ML estimates for possibly hypothetical materials (not first-principles results).

We ran ML-hybrid DFT (HSE06) on Y16SiGeSe8S6 [Fm-3] and found that its estimated E_gap is 0.00 eV.

We ran ML-hybrid DFT (HSE06) on Se vacancy in SrBeSb6Se11 [P-1] (remark: further charges may be stable) and found that its (+1/0) charge transition level above the VBM is 0.89 eV.